# Learned estimates of DFT results for known or invented materials

Compound & Space group & Method & Density of states at the Fermi level [per eV per atom] \\
\hline
MoOsBe & Ima2 & ML-r2SCAN meta-GGA & 0.556 \\
Li39Zn6Ga9Sn26 & R3m & ML-r²SCAN+rVV10 & 0.148 \\
ScPdPtCu & F-43m & ML-r2SCAN meta-GGA & 0.431 \\
SnGeTe3 & P-31m & ML-r²SCAN+rVV10 & 0.440 \\
LaYPTe & R3m & ML-r²SCAN+rVV10 & 0.472 \\
LaIn3 & Cmcm & ML-rev-vdW-DF2 & 0.436 \\
Ta6IrC & P4mm & ML-r2SCAN meta-GGA & 0.600 \\
Ti8V8P7C8S & P-3m1 & ML-r2SCAN meta-GGA & 0.361 \\
PdTi63 & Fmm2 & ML-r2SCAN meta-GGA & 0.88 \\
Sr6V9ZnNi2 & R-3m & ML-r2SCAN meta-GGA & 0.74 \\
Ba4SrZnAl5 & P-6m2 & ML-r2SCAN meta-GGA & 0.496 \\
LiNi3Se6 & R-3 & ML-r²SCAN+rVV10 & 0.402 \\
Mn5Ge7 & I4mm & ML-r2SCAN meta-GGA & 0.432 \\
Ba2IrO4 & I4/mmm & ML-r2SCAN meta-GGA & 0.350 \\
SrScCa4 & P6/mmm & ML-r2SCAN meta-GGA & 0.92 \\
SrOsNiP2 & I-4m2 & ML-r2SCAN meta-GGA & 0.470 \\